{"formula": "YCuS2", "sg": "I-42d, No. 122", "case": "absolute temperature 300 K", "xc": "ML-r2SCAN", "κph [W m-1 K-1]": 1.46}
{"formula": "IrSmSi", "sg": "P4/nmm, No. 129", "xc": "ML-r2SCAN", "phonon free energy at 600 K [meV per atom]": -153}